Formula, Space group, Functional, Plasma frequency [eV]
orthorhombic Nb2Mg4La3BaSi2, "Cccm, #66", ML-r2SCAN, 2.14